1. Ca8Mn9Ni16Sn3Ge4 (Pm): ML-r2SCAN meta-GGA bulk modulus divided by modulus of rigidity 2.02
2. YPtSn2 (Cmcm): ML-r2SCAN meta-GGA bulk modulus divided by modulus of rigidity 3.89
3. Zr2NbAu (P4/mmm): ML-r2SCAN meta-GGA bulk modulus divided by modulus of rigidity 3.87
4. Sr2Cu3O4F2 (I4/mmm): ML-r2SCAN meta-GGA bulk modulus divided by modulus of rigidity 2.46
5. Zr4C3P (R-3m): ML-r2SCAN meta-GGA bulk modulus divided by modulus of rigidity 1.37
6. BaSrGeO3 (C2/m): ML-r2SCAN meta-GGA bulk modulus divided by modulus of rigidity 1.88
7. Cr4SeO8 (Pban): ML-r2SCAN meta-GGA bulk modulus divided by modulus of rigidity 1.97
8. Sr3Fe3As6Ru2Rh (I-4m2): ML-r2SCAN meta-GGA bulk modulus divided by modulus of rigidity 2.29